ML estimates for known or invented materials (not simulated directly)

Task: estimate the ML-r2SCAN+U result for a (0 1 0)-oriented surface of orthorhombic Ba4FeTaO8 in Cmmm, #65.
Answer: estimated surface bandgap Eg 2.2 eV